Estimates, from a fitted model

For each compound: ML-estimated θ_D [kelvin]; ML-estimated formation enthalpy [eV/atom]; ML-estimated bulk modulus B [GPa]; ML-estimated isotropic shear modulus [GPa]; ML-estimated highest Γ-point phonon frequency [cm^-1]
PrInCu: 240, -0.44, 68, 32, 171
YBi2Se2Cl3O7: 220, -1.60, 36.0, 19, 752
Ca2Na3SbO6: 510, -2.39, 88, 56, 590
hexagonal BiNaEu (space group P-62m, #189): 170, -0.86, 28.5, 19, 149
AgKSe2O7: 240, -0.97, 34.4, 14, 893
NiIn2La: 230, -0.53, 73, 29, 192
HfAlPb: 220, -0.32, 89, 42, 294
Ir4Si14Yb5: 320, -0.74, 132, 55, 437